Machine-learning estimates for materials that may not exist (not first-principles results)

| compound | symmetry | theory | static dielectric constant |
|---|---|---|---|
| La₃YO₆ | Ia3̄ | ML-r²SCAN | 16.4 |
| CaCo(PO4)2 | Pmmn | ML-r²SCAN+U and HSE06 | 11.5 |
| Ba₂VLuO₆ | I4/mmm | ML-r²SCAN+U and HSE06 | 63.7 |
| Sr2GeSe4 | P21/m | ML-r²SCAN and r²SCAN+rVV10 | 14.6 |
| RbLuF₄ | P4/nbm | ML-r²SCAN | 7.4 |
| PbCa₄O₅ | C2/m | ML-r²SCAN | 28.7 |
| Sr₄PdO₆ | R3̄c | ML-r²SCAN | 14.7 |
| MnAuAsO₆ | C2/c | ML-r²SCAN+U and HSE06 | 14.0 |
| HgMnO3 | P3221 | ML-r²SCANh | 16.1 |
| NiCF₆ | R3̄ | ML-r²SCAN+U and HSE06 | 3.90 |
| GdBiO₃ | R3̄ | ML-r²SCAN | 26.7 |
| Ca₈V₄Fe₃CoO₂₄ | P1̄ | ML-r²SCAN+U and HSE06 | 59.6 |